Estimates, from a fitted model

Columns: ML-estimated forbidden gap [eV]; ML-estimated enthalpy of formation ΔH_f [eV per atom]
CaNa3Zn2P4B | 1.92 -0.58
LiAlGeS4 (I-4, No. 82) | 3.54 -1.04
Pt0.97O1.84S0.16 | 1.27 -0.69
Cs2Sn0.97In0.07I5.93 | 1.22 -1.06
HgS0.7O0.3 (P63mc, No. 186) | 1.46 -0.33
Ag3Ba2KSe5 | 1.13 -1.14
GeSe0.99S0.01 | 1.18 -0.28
MgSb2 | 1.01 -0.27
Ga3Te1.51S1.49 | 1.88 -0.72
BaFBiSe2 | 0.88 -1.86
BaIn2As0.1Se3.9 | 2.41 -1.17
LiInSeO | 2.63 -1.47
Li0.5SnPb1.6625Tl0.0875S4 | 1.56 -0.60
La0.25Nd0.75CrO3 | 2.97 -3.15
K2Sb3NaSe6 | 1.54 -0.69
KY(WO3)2 | 0.87 -2.56
RbInV4O12 | 2.43 -2.31
Rb2NaYbCl6 | 3.85 -2.42
Ni0.7312Pd0.2438Mn1.05Te0.975 | 0.78 -0.40
La3GaCuS7 | 2.46 -1.86
BiAu3Cl12 | 1.90 -0.48
NaGeNO (R-3c, No. 167) | 3.93 -1.23
InAsO4 | 4.04 -1.69
PEu0.05Pb0.95Se3 | 1.81 -0.38
Ta0.2AgSb0.8O3 | 2.55 -1.40
TiGaAgO4 (P-3m1) | 2.91 -2.23
PtCuSeF | 1.00 -0.73
BiSCl0.26I0.74 (Pnma, No. 62) | 1.60 -0.47
Na2MnGe1.96Sn0.04Se6 | 1.92 -0.72
ordered Li0.5Cs0.5TlO3 | 2.13 -0.99
Ba2ZnSe2.4S0.6 | 2.77 -1.88
Dy4Hf(SeO)4 | 1.35 -3.00